Estimated by a model fitted to DFT

Mo(110) bonded to YPO4(100) (zircon type)
functional: ML-predicted r2SCAN+rVV10
remark: this method failed a lab check: a work of adhesion's change between two substrates
W_sep: 1.08 J/m^2

film of CaAg(001) on ScB2(11-20)
functional: ML-predicted r2SCAN+rVV10
W_sep: 2.36 J/m^2

film of Ni2Ge(100) on Nb3Pt(110)
functional: ML-predicted r2SCAN+rVV10
W_sep: 4.13 J/m^2

film of Si2N2O(100) on IrF3(01-12)
functional: ML-predicted r2SCAN+rVV10
W_sep: 3.53 J/m^2

Ga(010) on TaN(10−10) (tungsten carbide structure)
functional: ML-predicted r2SCAN+rVV10
remark: this method has passed no lab check, and failed one on pairs that react
W_sep: 1.39 J/m^2

film of NbP(001) on Pd3Te2(010)
functional: ML-predicted r2SCAN+rVV10
W_sep: 3.24 J/m^2

film of RbI(110) on SrF2(110)
functional: ML-predicted r2SCAN+rVV10
W_sep: 0.36 J/m^2

film of LaCu2(0001) on RbCaF3(100)
functional: ML-predicted r2SCAN+rVV10
remark: this method failed a lab check: work of separation
W_sep: 0.49 J/m^2

film of Y2C(0001) on HfS3(001)
functional: ML-predicted r2SCAN+rVV10
remark: this method failed a lab check: work of separation
W_sep: 2.75 J/m^2

film of Pb(100) on Co2FeAl(111)
functional: ML-predicted r2SCAN+rVV10
W_sep: 2.44 J/m^2

film of CoB(210) on HoTl(110)
functional: ML-predicted r2SCAN+rVV10
W_sep: 2.97 J/m^2

film of PtSb(10-10) on Ni3Se2(10-11)
functional: ML-predicted r2SCAN+rVV10
W_sep: 0.98 J/m^2

Tl(0001) on VB(101) (CrB structure)
functional: ML-predicted r2SCAN+rVV10
remark: this method has passed no lab check, and failed one on pairs that react
W_sep: 1.74 J/m^2

film of Ag(111) on TaO2(101)
functional: ML-predicted r2SCAN+rVV10
W_sep: 1.41 J/m^2

film of YPd3(100) on LaZn(110)
functional: ML-predicted r2SCAN+rVV10
W_sep: 3.24 J/m^2

film of LiZn(100) on OsSb2(101)
functional: ML-predicted r2SCAN+rVV10
remark: this method failed a lab check: work of separation
W_sep: 2.04 J/m^2

film of Y2Si2O7(110) on Pr2O2S(0001)
functional: ML-predicted r2SCAN+rVV10
W_sep: 1.44 J/m^2

Ce(111) bonded to Y2Si2O7(111) (thortveitite type)
functional: ML-predicted r2SCAN+rVV10
remark: this method failed a lab check: a work of adhesion's change between two substrates
W_sep: 1.51 J/m^2

film of MgSiN2(010) on ZnO2H2(001)
functional: ML-predicted r2SCAN+rVV10
W_sep: 3.11 J/m^2

Co(0001) bonded to LaInO3(100) (orthorhombic perovskite type)
functional: ML-predicted r2SCAN+rVV10
remark: this method failed a lab check: a work of adhesion's change between two substrates
W_sep: 1.85 J/m^2

film of cubic GeTe(111) on ZnO(10-10)
functional: ML-predicted r2SCAN+rVV10
W_sep: 0.71 J/m^2

film of FeNi3(110) on B(10-11)
functional: ML-predicted r2SCAN+rVV10
remark: this method failed a lab check: work of separation
W_sep: 4.04 J/m^2

film of LuPd(110) on Ni(111)
functional: ML-predicted r2SCAN+rVV10
W_sep: 3.67 J/m^2

film of Re(0001) on trigonal SiO2(01-11)
functional: ML-predicted r2SCAN+rVV10
remark: this method failed a lab check: work of separation
W_sep: 2.03 J/m^2